Surrogate-model predictions:

We ran ML-DFT-r2SCAN on InSrS2F (P-3) and found that its bulk elastic modulus is 47.5 GPa.